Approximate values from a learned model:

an ML model of the study of adsorption in HSE06+D4 (starting from r²SCAN's structures) predicts that the (101) face of Ge2 O5 W1 (space group P$\bar{1}$) has a F adsorption energy (HSE06+D4) of 0.25 eV.
ML-r2SCAN predicts that Al1 F1 Mg1 Pd2 Zn1 (space group Pbcm) has a plasma frequency of 4.82 eV.
ML-r2SCAN gives Al3 Ba1 Ti2 (space group P4/mmm) a bulk modulus B of 62 GPa.
an ML model of a dielectric-dependent hybrid + SOC gives LaAl0.5Sc0.5O3/CaSnO3 on CaTiO3(001) (remark: this method failed a lab check) a ΔE$_{c}$ (CaSnO$_{3}$ relative to LaAl$_{0.5}$Sc$_{0.5}$O$_{3}$) of -1.90 eV.
ML-r2SCAN gives La1 Pd1 Sn1 (space group Pnma) a plasma frequency of 2.90 eV.
ML-r²SCAN+rVV10 predicts that Sb(0001) on WO$_{3}$($\bar{1}$01) (monoclinic tungsten trioxide structure) (remark: this method failed a lab check) has a separation work of 0.35 J m-2.
ML-HSE06 predicts that N on O's site in Ba5Ta4O15 (space group P-3m1) (remark: further charges may be stable) has a charge-state transition level (-/0) referenced to the VBM of 1.56 eV.
ML-r2SCAN predicts that a dilute Mg dopant in Nb (niobium) has a solution enthalpy referenced to the pure solute element of 0.73 eV.